Estimated by a model fitted to DFT

{"compound": "tetragonal CdSnAs2(110) on rhombohedral Bi2Se3(0001)", "method": "ML-predicted r²SCAN+rVV10", "work of separation (WoS) [J m⁻²]": 0.24}
{"compound": "Cmcm CaTi2O4(001) on P-3m1 HfTe2(0001)", "method": "ML-predicted r²SCAN+rVV10", "work of separation (WoS) [J m⁻²]": 1.15}
{"compound": "hexagonal Zr5Si3(10-10) on tetragonal Zr3Te(110)", "method": "ML-predicted r²SCAN+rVV10", "work of separation (WoS) [J m⁻²]": 3.72}
{"compound": "cubic RhSi(100) on cubic RuGe(100)", "method": "ML-predicted r²SCAN+rVV10", "remark": "this method failed a lab check: work of separation", "work of separation (WoS) [J m⁻²]": 4.04}